Estimates for ideal, clean interfaces

Calculations on P6/mmm YbSi2(11-20) on P63/mcm Zr5Ge3(0001) with ML-estimated r²SCAN+rVV10 yield a work of separation of 2.76 J m-2. Calculations on Cmcm FeAl6 (100)/R-3m PdCoO2 (01-12) with ML-estimated r²SCAN+rVV10 yield a work of separation of 2.8 J m-2. Calculations on Ibam SiSe2 (100)/Fm-3m K2SiF6 (111) with ML-estimated r²SCAN+rVV10 yield a work of separation of 0.13 J m-2. Calculations on Fm-3m Ag(100) on P-4m2 AlGaAs2(112) [zincblende (110)] with ML-estimated r²SCAN+rVV10 (remark: this method failed a lab check: work of separation) yield a work of separation of 1.17 J m-2.